| formula | theory | valence band offset ΔEv (positive if lower in BaF2) [eV] |
|---|---|---|
| P4/nmm SrHBr(001) on Fm-3m BaF2(111) | ML-r²SCAN+rVV10 with HSE06 band edges | 2.77 |